{"formula": "amorphous Ni62P25Ta10W3", "xc": "ML-r²SCAN", "remark": "a learned potential made the glass; the modulus is about 15% above a fully relaxed glass's", "Young's modulus [GPa]": 140}
{"formula": "amorphous Sn89Zn11 oxide", "xc": "ML-r2SCAN+rVV10", "remark": "a learned potential made the glass", "Young's modulus [GPa]": 126}
{"formula": "amorphous Zn0.93Al0.07O1.035", "xc": "ML-r2SCAN+rVV10", "remark": "a learned potential made the glass", "Young's modulus [GPa]": 89}
{"formula": "amorphous La0.47Pb0.28Nb0.15Si0.1O1.56", "xc": "ML-r2SCAN+rVV10", "remark": "a learned potential made the glass", "Young's modulus [GPa]": 57}
{"formula": "W0.69Hf0.15B0.16 glass", "xc": "ML-r²SCAN", "remark": "a learned potential made the glass; the modulus is about 15% above a fully relaxed glass's", "Young's modulus [GPa]": 215}
{"formula": "amorphous Ge0.42Te0.41Se0.17", "xc": "ML-r2SCAN+rVV10", "remark": "a learned potential made the glass", "Young's modulus [GPa]": 24.7}
{"formula": "amorphous Ta0.16Ge0.28Se0.56", "xc": "ML-r2SCAN+rVV10", "remark": "a learned potential made the glass", "Young's modulus [GPa]": 30.4}
{"formula": "amorphous Ni56Ti44 oxynitride with 44% N", "xc": "ML-r2SCAN+rVV10", "remark": "a learned potential made the glass", "Young's modulus [GPa]": 134}
{"formula": "amorphous Al0.51Si0.49O1.745", "xc": "ML-r2SCAN+rVV10", "remark": "a learned potential made the glass", "Young's modulus [GPa]": 93}
{"formula": "amorphous YBOxNy (Y:B = 61:39, O:N = 87:13)", "xc": "ML-r2SCAN+rVV10", "remark": "a learned potential made the glass", "Young's modulus [GPa]": 98}
{"formula": "amorphous Ni72Hf28", "xc": "ML-r²SCAN", "remark": "a learned potential made the glass; the modulus is about 15% above a fully relaxed glass's", "Young's modulus [GPa]": 119}
{"formula": "amorphous AlHfBaOxNy (Al:Hf:Ba = 85:11:4, O:N = 87:13)", "xc": "ML-r2SCAN+rVV10", "remark": "a learned potential made the glass", "Young's modulus [GPa]": 154}
{"formula": "amorphous Ge31Se41Te28", "xc": "ML-r2SCAN+rVV10", "remark": "a learned potential made the glass", "Young's modulus [GPa]": 18.0}
{"formula": "Co0.74Nb0.1Si0.16 glass", "xc": "ML-r²SCAN", "remark": "a learned potential made the glass; the modulus is about 15% above a fully relaxed glass's", "Young's modulus [GPa]": 171}
{"formula": "amorphous Ti0.61Sr0.39O1.61", "xc": "ML-r2SCAN+rVV10", "remark": "a learned potential made the glass", "Young's modulus [GPa]": 82}
{"formula": "amorphous Ge30Sb9S61", "xc": "ML-r2SCAN+rVV10", "remark": "a learned potential made the glass", "Young's modulus [GPa]": 21.1}
{"formula": "amorphous Al59N35Si6 oxide", "xc": "ML-r2SCAN+rVV10", "remark": "a learned potential made the glass", "Young's modulus [GPa]": 108}
{"formula": "amorphous GeTaOxNy (Ge:Ta = 89:11, O:N = 70:30)", "xc": "ML-r2SCAN+rVV10", "remark": "a learned potential made the glass", "Young's modulus [GPa]": 81}
{"formula": "amorphous Sn0.49Si0.33In0.18O1.91", "xc": "ML-r2SCAN+rVV10", "remark": "a learned potential made the glass", "Young's modulus [GPa]": 96}
{"formula": "amorphous Ni49Hf28Zr23", "xc": "ML-r²SCAN", "remark": "a learned potential made the glass; the modulus is about 15% above a fully relaxed glass's", "Young's modulus [GPa]": 92}
{"formula": "amorphous Si0.61B0.31K0.08O1.725", "xc": "ML-r2SCAN+rVV10", "remark": "a learned potential made the glass", "Young's modulus [GPa]": 42.3}
{"formula": "amorphous Hf0.97Al0.03O1.985", "xc": "ML-r2SCAN+rVV10", "remark": "a learned potential made the glass", "Young's modulus [GPa]": 152}
{"formula": "amorphous Si84Ba6Al5B5 oxynitride with 39% N", "xc": "ML-r2SCAN+rVV10", "remark": "a learned potential made the glass", "Young's modulus [GPa]": 115}
{"formula": "amorphous Ge0.18Sb0.32Te0.5", "xc": "ML-r2SCAN+rVV10", "remark": "a learned potential made the glass", "Young's modulus [GPa]": 23.8}